Learned estimates of DFT results for possibly hypothetical materials (not simulated directly)

Within ML-r2SCAN, amorphous ZrO2 covered by SbSi3, with 2 interfacial O atoms per nm² (remark: a learned potential made the glass) is found to have an unrelaxed W_sep of 2.38 J/m². Within ML-r2SCAN, monoclinic InNb3(PO4)6 in Pc, #7 is found to have an effective mass of electrons of 7.9 m₀. LaSe/GaP(100) was studied in ML-r2SCAN with HSE06 band edges (remark: this method failed a lab check), where its Schottky barrier height for electrons equals 1.21 eV. A neutral zinc vacancy (V_Zn) in triclinic Nb3Al2Zn6Cu8Ir3 in P-1, #2 (zinc chemical potential at its upper limit) was studied in ML-r2SCAN, where its ΔE_f equals 1.27 eV.